- V3Sb/c-BN(001) stack: ML-r²SCAN with HSE06 band edges (remark: this method failed a lab check) n-SBH 3.1 eV
- V2AlC on diamond(110): ML-r²SCAN with HSE06 band edges (remark: this method failed a lab check) n-SBH 4.4 eV